Surrogate-model predictions

| Compound | Theory | Remark | Ideal work of separation [J/m²] |
|---|---|---|---|
| trigonal Ta2C (0001)/hexagonal CdS (10-10) interface | ML-predicted r2SCAN+rVV10 | this method failed a lab check: work of separation | 2.26 |
| P42/nmc ZrO2(001) on C2/m ZnV2O6(10-1) | ML-predicted r2SCAN+rVV10 | - | 0.91 |
| orthorhombic RbO (011)/hexagonal ZnO (11-20) interface | ML-predicted r2SCAN+rVV10 | - | 0.44 |
| hexagonal WB2 (0001)/TiAl3-type NbGa3 (001) interface | ML-predicted r2SCAN+rVV10 | - | 4.87 |
| Li (110) on rock salt-structured TiN (110) | ML-predicted r2SCAN+rVV10 | this method has passed no lab check, and failed one on pairs that react | 2.37 |
| hexagonal NbSe2 (0001)/rhombohedral PtTe (0001) interface | ML-predicted r2SCAN+rVV10 | - | 0.43 |
| scheelite-type SrZnF4 (101)/wurtzite-kesterite Ag2ZnSiS4 (010) interface | ML-predicted r2SCAN+rVV10 | - | 0.57 |
| orthorhombic CaZrO3 (010)/cubic GaP (110) interface | ML-predicted r2SCAN+rVV10 | - | 1.13 |